Estimates, from a fitted model

For each compound: ML-estimated dielectric constant; ML-estimated energy of formation [eV per atom]; ML-estimated bulk modulus K [GPa]; ML-estimated highest zone-center phonon frequency [cm⁻¹]
Ba₃MnNb₂Te₉ = 23.5 -1.06 34.2 240
Ca₂CoSi₁.₆Ge₀.₄O₇ = 11.1 -2.90 102 1000
Cu₂ZnGe₂O₇ = 8.8 -1.55 103 850
Be₀.₂Mg₀.₈O = 9.8 -3.11 165 680
NbZn₂CrO₆ = 20.2 -2.34 176 790
Na17Co4O14 = 9.1 -1.51 52 620
Ba₂NiO₇Si₂ = 8.8 -3.01 96 1000
Sr₃In₂Ge₂Pt₂O₁₄ = 11.4 -2.04 116 770
Ho₄V₂Zn₆O₁₇ = 14.5 -2.74 135 780
Sr₀.₄₂Ba₁.₅₈ErNbLa₀.₀₁₈O₆.₀₄ = 37.9 -3.43 142 810
SrZr₀.₄₅Ti₀.₅₅O₃ = 93 -3.55 155 790
LiGe2AgO5 = 8.5 -1.73 86 890
Ca4Nb2O9 = 17.2 -3.27 128 780
MgO₆SnTi₂ = 41.6 -2.87 77 790
ScGaNiO₄ = 11.9 -2.57 184 720
Sr₂TiV₄Cu₄O₁₈ = 13.1 -2.27 80 960
DyH12N3O15 = 5.2 -0.90 21.2 3500
Sn₀.₅₉Pb₀.₄₁Se = 226 -0.45 51 67
CaTiSnO₅ = 40.2 -2.85 120 810
Y2Se2.9O0.1 = 15.6 -2.19 66 270
SrSi₃PbO₉ = 8.4 -2.75 113 1100
KGaP2O7 = 7.2 -2.51 55 1200
Ca₃Ce₃ZnSnP₈ = 20.9 -1.22 68 370
Na₃Te₇P₅O₃₅ = 9.5 -1.71 72 1200